- (110)-oriented K₂NiTe₂ surface (Immm): ML-r2SCAN+rVV10 ionization energy 3.4 eV